1. Sr₂Ra₂P₂O [I4/mmm, tetragonal]: ML-r²SCAN+rVV10 E_ZPE 26.8 meV atom⁻¹
2. Al₈Sc₃Zr₉ [P2/m, monoclinic]: ML-r2SCAN E_ZPE 36.3 meV atom⁻¹
3. Sr4Sn3GeN8 [C2/m]: ML-r2SCAN E_ZPE 56.5 meV atom⁻¹
4. (H3O)2ZrF6 [P-3m1]: ML-r2SCAN E_ZPE 157 meV atom⁻¹
5. K₂Be(SO₄)₂·2H₂O [P2₁/c, monoclinic]: ML-r2SCAN E_ZPE 139 meV atom⁻¹
6. TiNiSn [F-43m]: ML-r2SCAN E_ZPE 36.6 meV atom⁻¹
7. BiZrBa₃SbP₂ [R3̄, rhombohedral]: ML-r²SCAN+rVV10 E_ZPE 23.8 meV atom⁻¹
8. ordered ZrSe₁.₅S₁.₅ [Pm, monoclinic]: ML-r²SCAN+rVV10 E_ZPE 37.0 meV atom⁻¹
9. CrAlPdS₆ [P4₂nm, tetragonal]: ML-r2SCAN E_ZPE 48.1 meV atom⁻¹
10. K₂H₃PO₈Se [Pc, monoclinic]: ML-r2SCAN E_ZPE 118 meV atom⁻¹
11. MgBa₂O₃ [C2/c, monoclinic]: ML-r2SCAN E_ZPE 47.8 meV atom⁻¹
12. Au₂CaF₁₂ [P4̄m2, tetragonal]: ML-r2SCAN E_ZPE 55.0 meV atom⁻¹
13. RbSbS₃ [Pbcm, orthorhombic]: ML-r²SCAN+rVV10 E_ZPE 30.9 meV atom⁻¹
14. fluorite-type CoF₂: ML-r²SCAN+U E_ZPE 50.0 meV atom⁻¹
15. cobaltite (CoAsS): ML-r2SCAN E_ZPE 50.0 meV atom⁻¹
16. Zr₂K₇H₈F₂₃ [Cc, monoclinic]: ML-r2SCAN E_ZPE 89 meV atom⁻¹